Output of a DFT surrogate for materials that may not exist:

Formula  Space group  Method  Hole effective mass [m₀]
NbO(VO4)  P21/c  ML-r²SCAN  3.5
RuP4  C2/c  ML-r²SCAN  0.52